Machine-learning estimates for materials that may not exist (not simulated directly):

ML-r²SCAN with HSE06 band edges run on Ti3Pt5/Ge(110) contact (remark: this method failed a lab check) finished: ΦBn = 0.56 eV
ML-r²SCAN run on BaSr4Ca3 [P4/mmm], (102) surface finished: work function φ = 2.64 eV
ML-r²SCAN+rVV10 run on bilayer Pd5InI2 (remark: this method failed a lab check) finished: work of adhesion = 0.408 J m⁻²
ML-r²SCAN with HSE06 band edges run on Y3BiO3 [C2/m], interstitial Y, in the growth that favours it most (remark: further charges may be stable) finished: formation energy (EF = Eg/2) = 4.23 eV